A fitted model's guesses for known or invented materials (not simulated directly).

Calculations on a GaBO3(001) slab (P2_1) with ML-DFT (r2SCAN) yield an ionization potential (IP) of 7.9 eV.

With ML-DFT (r2SCAN), we obtain for a Th2Sn3O10(011) slab (Pc) an ionization potential (IP) of 6.6 eV.